## Ti2Ni3Zn (P-3m1), V_{Ni} (q = 0) center, under nickel-rich conditions
ML-r²SCAN results
E_form: 1.18 eV